non-crystalline Ge-Se-S-Si-Te (25 at.% Se, 9 at.% S, 6 at.% Si and 5 at.% Te, balance Ge) | ML-HSE06 (remark: a learned potential made the glass) | estimated band gap Eg excluding band-tail states 1.6 eV
Fe3Ni4Ir (C2/m, monoclinic), (001) surface | ML-r²SCAN | work function 4.6 eV
LiBiZnF6 (P-31c), (30-31) surface, from the bulk band edges | ML-r²SCAN | E_vac − E_VBM 7.5 eV
CoAl(110) on Ca-ended CaZrO3(010) (orthorhombic perovskite structure) | ML-r²SCAN+rVV10 (remark: this method failed a lab check) | interface separation energy 1.2 J/m²
antimony(0001) grown on silver phosphate (100) | ML-r²SCAN+rVV10 (remark: this method failed a lab check) | work of separation per unit area 0.9 J/m²
SrMg2Be12C15N30 (P-1, triclinic) | ML-r²SCANh | εs 7
Mg2HgZnS4 (Pmn2_1, orthorhombic), (001) surface | ML-r²SCAN | surface energy 0.5 J/m²
Zn(0001) on Sc2Si2O7(111) (thortveitite structure) | ML-r²SCAN+rVV10 (remark: this method failed a lab check) | interface separation energy 0.5 J/m²